Values estimated by a neural network for possibly hypothetical materials.

We ran ML-r2SCAN on Ca4AgRh2 (I4/mmm) and found that its resistivity times mean free path along worst axis is 23 ×10⁻¹⁶ Ω m². We ran ML-r2SCAN on orthorhombic CaAuGa₄ (Cmcm) and found that its resistivity times mean free path along worst axis is 22 ×10⁻¹⁶ Ω m². When tetragonal HfNbIn (I4mm) is calculated with ML-r2SCAN, the resistivity times mean free path along worst axis is 32 ×10⁻¹⁶ Ω m². We ran ML-r2SCAN on tetragonal LaRu₂Si (P4/mbm) and found that its resistivity times mean free path along worst axis is 21 ×10⁻¹⁶ Ω m². We ran ML-r2SCAN on orthorhombic HfV₇CoRhW₅ (Immm) and found that its resistivity times mean free path along worst axis is 16 ×10⁻¹⁶ Ω m². When monoclinic Pt₂SnP (P2₁/c) is calculated with ML-r2SCAN, the resistivity times mean free path along worst axis is 30 ×10⁻¹⁶ Ω m². When tetragonal Ni₆MgAl (P4/mmm) is calculated with ML-r2SCAN, the resistivity times mean free path along worst axis is 12 ×10⁻¹⁶ Ω m². We ran ML-r2SCAN on hexagonal Sc₂₁Al₄V₃Bi₈ (P6̄2m) and found that its resistivity times mean free path along worst axis is 110 ×10⁻¹⁶ Ω m². We ran ML-r2SCAN+U on Rb3MgV6F21 (P4/mmm) and found that its resistivity times mean free path along worst axis is 639 ×10⁻¹⁶ Ω m². We ran ML-r2SCAN+rVV10 on tetragonal Be₂GeTe₄ (P4̄2c) and found that its resistivity times mean free path along worst axis is 508 ×10⁻¹⁶ Ω m². We ran ML-r2SCAN on BaPt2Hf2 (Fddd) and found that its resistivity times mean free path along worst axis is 37 ×10⁻¹⁶ Ω m². When orthorhombic La₂ScZn₃ (Fmmm) is calculated with ML-r2SCAN, the resistivity times mean free path along worst axis is 27 ×10⁻¹⁶ Ω m². When tetragonal La₂Pd₄GaBi₃ (P4̄m2) is calculated with ML-r2SCAN, the resistivity times mean free path along worst axis is 33 ×10⁻¹⁶ Ω m². We ran ML-r2SCAN on orthorhombic CaAg₂Au₁₀ (Fmmm) and found that its resistivity times mean free path along worst axis is 18 ×10⁻¹⁶ Ω m². When V2CrGe6 (C222) is calculated with ML-r2SCAN, the resistivity times mean free path along worst axis is 66 ×10⁻¹⁶ Ω m². We ran ML-r2SCAN on Rh12PtAl3 (Pmmm) and found that its resistivity times mean free path along worst axis is 17 ×10⁻¹⁶ Ω m².